Approximate values from a learned model for known or invented materials (not first-principles results).

ML-r2SCAN+rVV10 with HSE06 band edges predicts that single-layer GeS in contact with Al(100) (remark: this method failed a lab check) has an n-type Schottky barrier height of 0.91 eV.
ML-r2SCAN+rVV10 with HSE06 band edges gives monolayer SnS on PdTe2 (remark: this method failed a lab check) an n-type Schottky barrier height of 1.31 eV.
ML-r2SCAN+rVV10 with HSE06 band edges gives single-layer BiOI in contact with VS2 (remark: this method failed a lab check) an n-type Schottky barrier height of 0.79 eV.
ML-r2SCAN+rVV10 with HSE06 band edges gives monolayer BiOI on PtTe (remark: this method failed a lab check) an n-type Schottky barrier height of -0.03 eV.
ML-r2SCAN+rVV10 with HSE06 band edges gives monolayer PdSe2 on Rh(110) (remark: this method failed a lab check) an n-type Schottky barrier height of 1.04 eV.
ML-r2SCAN+rVV10 with HSE06 band edges predicts that single-layer SnS2 in contact with TaSe2 (remark: this method failed a lab check) has an n-type Schottky barrier height of 0.65 eV.
ML-r2SCAN+rVV10 with HSE06 band edges gives single-layer MoSi2N4 in contact with HfN(100) (remark: this method failed a lab check) an n-type Schottky barrier height of -0.15 eV.
ML-r2SCAN+rVV10 with HSE06 band edges gives single-layer GeS in contact with Ta2Se (remark: this method failed a lab check) an n-type Schottky barrier height of 0.81 eV.
ML-r2SCAN+rVV10 with HSE06 band edges predicts that monolayer ZrS3 on Ir(111) (remark: this method failed a lab check) has an n-type Schottky barrier height of 0.26 eV.
ML-r2SCAN+rVV10 with HSE06 band edges gives single-layer PdSe2 in contact with Ti2CCl2 (remark: this method failed a lab check) an n-type Schottky barrier height of 1.02 eV.
ML-r2SCAN+rVV10 with HSE06 band edges gives single-layer BiOI in contact with Td-WTe2 (remark: this method failed a lab check) an n-type Schottky barrier height of -0.10 eV.
ML-r2SCAN+rVV10 with HSE06 band edges gives single-layer ZrSe2 in contact with Sb(01-12) (remark: this method failed a lab check) an n-type Schottky barrier height of 0.23 eV.
ML-r2SCAN+rVV10 with HSE06 band edges predicts that single-layer WS2 in contact with Bi(0001) (remark: this method failed a lab check) has an n-type Schottky barrier height of 0.31 eV.
ML-r2SCAN+rVV10 with HSE06 band edges predicts that monolayer PdS2 on TaN(100) (remark: this method failed a lab check) has an n-type Schottky barrier height of 0.97 eV.
ML-r2SCAN+rVV10 with HSE06 band edges gives single-layer Sb2Te3 in contact with Ru(0001) (remark: this method failed a lab check) an n-type Schottky barrier height of -0.26 eV.
ML-r2SCAN+rVV10 with HSE06 band edges gives monolayer PdS2 on PtTe (remark: this method failed a lab check) an n-type Schottky barrier height of 0.83 eV.
ML-r2SCAN+rVV10 with HSE06 band edges predicts that single-layer MoSe2 in contact with Bi(01-12) (remark: this method failed a lab check) has an n-type Schottky barrier height of 0.55 eV.
ML-r2SCAN+rVV10 with HSE06 band edges gives monolayer MoSSe (Se side down) on Rh(100) (remark: this method failed a lab check) an n-type Schottky barrier height of 1.04 eV.
ML-r2SCAN+rVV10 with HSE06 band edges predicts that single-layer PdSe2 in contact with Ir(111) (remark: this method failed a lab check) has an n-type Schottky barrier height of 1.06 eV.
ML-r2SCAN+rVV10 with HSE06 band edges predicts that single-layer PtTe2 in contact with Au(110) (remark: this method failed a lab check) has an n-type Schottky barrier height of 0.74 eV.
ML-r2SCAN+rVV10 with HSE06 band edges gives single-layer α-In2Se3 (octahedral In down) in contact with Mo(111) (remark: this method failed a lab check) an n-type Schottky barrier height of -0.11 eV.
ML-r2SCAN+rVV10 with HSE06 band edges predicts that single-layer Sb2Te3 in contact with Mg(0001) (remark: this method failed a lab check) has an n-type Schottky barrier height of -0.42 eV.
ML-r2SCAN+rVV10 with HSE06 band edges predicts that monolayer Bi2Te3 on Cd(0001) (remark: this method failed a lab check) has an n-type Schottky barrier height of -0.80 eV.
ML-r2SCAN+rVV10 with HSE06 band edges predicts that single-layer BiOI in contact with NbN(100) (remark: this method failed a lab check) has an n-type Schottky barrier height of -0.77 eV.
ML-r2SCAN+rVV10 with HSE06 band edges predicts that single-layer BiOI in contact with VN(100) (remark: this method failed a lab check) has an n-type Schottky barrier height of -0.51 eV.
ML-r2SCAN+rVV10 with HSE06 band edges predicts that monolayer BiOBr on Rh(111) (remark: this method failed a lab check) has an n-type Schottky barrier height of -0.33 eV.
ML-r2SCAN+rVV10 with HSE06 band edges gives single-layer SnSe2 in contact with Ti(11-20) (remark: this method failed a lab check) an n-type Schottky barrier height of 0.25 eV.
ML-r2SCAN+rVV10 with HSE06 band edges predicts that monolayer WSi2N4 on Td-MoTe2 (remark: this method failed a lab check) has an n-type Schottky barrier height of 1.68 eV.
ML-r2SCAN+rVV10 with HSE06 band edges gives monolayer ZrSe3 on Pt(100) (remark: this method failed a lab check) an n-type Schottky barrier height of 0.27 eV.
ML-r2SCAN+rVV10 with HSE06 band edges predicts that monolayer SnS2 on NbSe2 (remark: this method failed a lab check) has an n-type Schottky barrier height of 0.76 eV.
ML-r2SCAN+rVV10 with HSE06 band edges predicts that single-layer GaS in contact with VN(100) (remark: this method failed a lab check) has an n-type Schottky barrier height of 0.40 eV.
ML-r2SCAN+rVV10 with HSE06 band edges predicts that single-layer α-In2Se3 (octahedral In down) in contact with NbC(100) (remark: this method failed a lab check) has an n-type Schottky barrier height of -0.53 eV.